According to ML-DFT (r2SCAN), the (11-2) surface plane of TiCa$_2$O$_4$ [P2$_1$/c, No. 14] (from the bulk band edges) has a valence band maximum below the vacuum level of 6.42 eV.

At the ML-r²SCAN+U level, ZrAcSbO$_6$ [P-31c, No. 163] shows an E$_f$ of -3.01 eV atom⁻¹.

According to ML-DFT (r2SCAN), the (102) surface plane of Mg$_3$InY$_2$ [Amm2, No. 38] has a surface energy of 1.02 J m-2.

At the ML-r²SCAN+rVV10 with HSE06 band edges level, fcc Au(110)/orthorhombic Sr$_2$In$_2$O$_5$(100) (remark: this method failed a lab check) shows an electron barrier height of 1.60 eV.

According to ML-r²SCAN+rVV10 with HSE06 band edges, Os(0001) on top of Ga$_2$O$_3$(0001) (corundum type) has an electron barrier height of 1.99 eV.

According to ML-r²SCAN with HSE06 band edges, a Ca$_{Hf}$ center in HfCa$_6$O$_8$ [Fm-3m, No. 225] (in the growth that favours it most) (remark: further charges may be stable) has a midgap formation energy of 1.01 eV.

At the ML-DFT (r2SCAN) level, Au$_6$NiCu$_6$In$_4$La$_2$ [P4mm, No. 99] shows a Drude plasma frequency of 4.74 eV.

At the ML-r²SCAN+rVV10 level, orthorhombic Co$_2$Si(100)/half-Heusler LiAlSi(110) (remark: this method failed a lab check) shows a work of separation of 3.76 J m-2.

According to ML-r²SCAN+rVV10, cubic TiN(100)/monoclinic Nb$_2$O$_5$(100) (remark: this method failed a lab check) has a work of separation of 1.70 J m-2.

At the ML-DFT (r2SCAN) level, SnAc$_2$O [P3$_1$21, No. 152] shows an E$_f$ of -1.96 eV atom⁻¹.

According to ML-r²SCAN+rVV10, orthorhombic CaCl$_2$(100)/rhombohedral Sb$_2$Te$_3$(0001) (remark: this method failed a lab check) has a work of separation of 0.13 J m-2.

According to ML-DFT (r2SCAN), RuTiI2 [R-3m] has an intraband plasma energy at the r2SCAN level of 1.48 eV.

At the ML model of a learned potential level, amorphous germanium-antimony-tellurium (37 at.% Ge, 18 at.% Sb and 45 at.% Te) shows a density of 5.62 g/cm3.

According to ML-DFT (r2SCAN), a V$_{Sr}^{0}$ center in PdSr$_2$O$_4$ [I4$_1$/acd, No. 142] (Sr-rich) has a formation energy of 8.56 eV.

At the ML-r²SCAN+rVV10 level, amorphous germanium-arsenic-tellurium (11 at.% Ge, 51 at.% As and 38 at.% Te) (remark: a learned potential made the glass) shows a Young's modulus E of 22.5 GPa.

According to ML-DFT (r2SCAN), the (001) surface plane of Pd$_{13}$IrInMn$_6$Zr$_3$ [P2$_1$/m, No. 11] has an electron work function of 4.47 eV.